These calculated values have been blurred a little, so none is exact

Y at a Hf site paired with Y in place of one Hf atom in ferroelectric orthorhombic HfO2 was studied in approximate HSE06 (remark: the host may rearrange around Y_Hf–Y_Hf(+2); the host may rearrange around Y_Hf(+1)), where its binding energy for Y_Hf(+1) + Y_Hf(+1) → Y_Hf–Y_Hf(+2) equals 0.55 eV.
A nearest-neighbor pair of a V_O vacancy and a Sc_Zr substitution in monoclinic ZrO2 in P21/c was studied in approximate HSE06, where its ε(+2/+1) referenced to the valence band edge equals 0.51 eV.